Properties predicted by machine learning for materials that may not exist (not calculations).

Task: estimate the ML-r2SCAN+rVV10 result for TiN(001) on Nb2O5(110) (B-type pentoxide structure) (remark: this method failed a lab check).
Answer: W$_{sep}$ 1.36 J/m^2

Task: estimate the ML-r2SCAN+rVV10 result for CuAu(101) on Zr-ended CaZrO3(010) (orthorhombic perovskite structure) (remark: this method failed a lab check).
Answer: W$_{sep}$ 1.13 J/m^2

Task: estimate the ML-r2SCAN+rVV10 result for the Pd(001)–rock salt-type HfC(001) interface (remark: this method failed a lab check).
Answer: W$_{sep}$ 3.36 J/m^2

Task: estimate the ML-r2SCAN+rVV10 result for the CuPd(110)–lithiophosphate-type Li$_3$PO$_4$(110) interface (remark: this method failed a lab check).
Answer: W$_{sep}$ 0.62 J/m^2

Task: estimate the ML-r2SCAN+rVV10 result for CuAu(101) on LiNbO3(11−20) (lithium niobate structure) (remark: this method failed a lab check).
Answer: W$_{sep}$ 0.78 J/m^2

Task: estimate the ML-r2SCAN+rVV10 result for the Pt(001)–wolframite-type InTaO$_4$(010) interface (remark: this method failed a lab check).
Answer: W$_{sep}$ 1.42 J/m^2

Q: What does ML-r2SCAN+rVV10 give for the Au(111)–orthorhombic perovskite-type CaZrO$_3$(001) interface (remark: this method failed a lab check)?
A: The W$_{sep}$ is 0.84 J/m^2.

Q: What does ML-r2SCAN+rVV10 give for the Cu(111)–Si$_3$N$_4$(10$\bar{1}$0) (β-silicon nitride type) interface (remark: this method failed a lab check)?
A: The W$_{sep}$ is 1.94 J/m^2.

Task: estimate the ML-r2SCAN+rVV10 result for Ru(0001) on Si-ended CoSi(111) (FeSi structure) (remark: this method failed a lab check).
Answer: W$_{sep}$ 4.33 J/m^2

Q: What does ML-r2SCAN+rVV10 give for the Al$_3$Sc(111)–α-MoB-type WB(112) interface (remark: this method failed a lab check)?
A: The W$_{sep}$ is 3.13 J/m^2.

Q: What does ML-r2SCAN+rVV10 give for W(110) on TiB(210) (FeB structure) (remark: this method failed a lab check)?
A: The W$_{sep}$ is 5.08 J/m^2.

Q: What does ML-r2SCAN+rVV10 give for the In(101)–rock salt-type TaC(001) interface (remark: this method failed a lab check)?
A: The W$_{sep}$ is 1.26 J/m^2.

Q: What does ML-r2SCAN+rVV10 give for the Sb(0001)–ZrO$_2$(111) (baddeleyite type) interface (remark: this method failed a lab check)?
A: The W$_{sep}$ is 0.34 J/m^2.

Q: What does ML-r2SCAN+rVV10 give for the Pb(111)–Ru-terminated caesium chloride-type RuSi(111) interface (remark: this method failed a lab check)?
A: The W$_{sep}$ is 1.70 J/m^2.

Q: What does ML-r2SCAN+rVV10 give for the Tl(0001)–C49-type HfSi$_2$(111) interface (remark: this method failed a lab check)?
A: The W$_{sep}$ is 1.08 J/m^2.

Task: estimate the ML-r2SCAN+rVV10 result for Ru(0001) on Sr2TiO4(001) (K2NiF4 structure) (remark: this method failed a lab check).
Answer: W$_{sep}$ 1.03 J/m^2